Machine-learning estimates, not calculations

crystal  symmetry  case  method  remark  result
cubic diindium trioxide  -  complex formed by Na incorporated on the In sublattice and Ca incorporated on the In sublattice  surrogate DFT-HSE06  -  binding energy (positive if they attract) (Ca_In(-1) + Na_In(-2) → Ca_In–Na_In(-3)) -0.83 eV
HfO2  Pca21  vacancy of Hf next to interstitial K  surrogate DFT-HSE06  shallow levels aren't counted  transition level above valence band (+1/-1) 1.46 eV
aluminium nitride  P6_3mc  diffusion of the Fe_Al-V_Al complex, wurtzite, doubly negative  ML-DFT-r2SCAN  -  migration barrier 2.48 eV
3C-SiC  F-43m  F on Si's site next to K on Si's site  surrogate DFT-HSE06  shallow levels aren't counted  transition level above valence band (+2/+1) 0.33 eV
alpha-aluminum(III) oxide  -  complex formed by the vanadium interstitial and N incorporated on the O sublattice  ML-DFT-HSE06  -  binding energy (positive if they attract) (between neutral defects) 4.52 eV
wurtzite GaN  P63mc  Na on Ga's site next to interstitial Na  ML-DFT-HSE06  -  binding energy (positive if they attract) (between neutral defects) 3.58 eV
ZB indium monophosphide  -  complex formed by the Mn interstitial and Nb incorporated on the In sublattice  ML-predicted DFT-HSE06  -  binding energy (positive if they attract) (Nb_In(+1) + Mn_i(+1) → Nb_In–Mn_i(+2)) 0.21 eV
diamond cubic Si  Fd-3m  B on Si's site next to interstitial Li  ML-predicted DFT-HSE06  -  binding energy (positive if they attract) (Fermi level at the valence band's top) 0.34 eV